Estimates, from a fitted model

Columns: ML-estimated band gap [electron volts]; ML-estimated bulk modulus [GPa]
K2BaSnSe4: 2.55 20
K0.96Rb0.04BiP2S6: 2.33 23
Ga0.08In2.005S3: 2.20 57
Zn2Pb0.05Pd0.95O4: 1.88 170
Ta2NiSe2S4: 0.55 52
SrSi6N7.84O0.16: 3.73 160
CaTi0.98Zr0.02O3: 3.34 170
MgLu2MnO6: 2.37 180
CoClO: 2.67 38
CsCa0.99Tm0.01I3: 5.11 13
Pb0.59Sn0.41Se: 0.10 52
CaLa2ZnO5: 4.73 120
Sn0.62Ni0.38Se2: 0.68 42
RbLiMoO4: 4.42 24
Bi2Te2.44Se0.56: 0.23 37
Ba2As1.78Bi0.22Se5: 1.36 29